## 1L-SnSe$_{2}$/TiN(100) interface
ML-r²SCAN+rVV10 with HSE06 band edges results
remark: this method failed a lab check
φ$_{Bn}$: 0.01 eV